Approximate values from a learned model for known or invented materials

copper calcium gallium telluride CuCa2GaTe4 (I-42m, #121) / ML-r2SCAN+rVV10 / cohesive energy: 3.6 eV/atom
Sr2Ir3CuZn4 (P-4m2) / ML-r²SCAN / mean interband ε2 from 800 to 2500 nm: 35